A fitted model's guesses for real and hypothetical materials (not calculations).

formula  symmetry  method  formation energy per atom [eV atom⁻¹]
InPd4Ge  P4/nmm  ML-r²SCAN+rVV10  -0.5
Mg3Si4C6  P6322  ML-hybrid DFT (HSE06)  0.0
CrCuTi5Sb  Pmm2  ML-DFT (r2SCAN)  -0.2
YCa2Si  Cccm  ML-DFT (r2SCAN)  -0.4
PdCs2P2Se5  C2/c  ML-r²SCAN+rVV10  -0.7
Na3Al5O9  C2/c  ML-hybrid DFT (HSE06)  -2.8
Ga2In3Y2  Cmmm  ML-DFT (PBEsol)  -0.5
TiRu4Cd3  I4/mmm  ML-DFT (r2SCAN)  0.0